Approximate values from a learned model for possibly hypothetical materials

## InSe2Y (space group Cm, #8)
ML-r2SCAN+rVV10 and r2SCAN results
strongest infrared line's intensity: 330 km/mol

## C3Mg2Ni2O10 (space group P21/c, #14)
ML-r2SCAN and HSE06 results
strongest infrared line's intensity: 3502 km/mol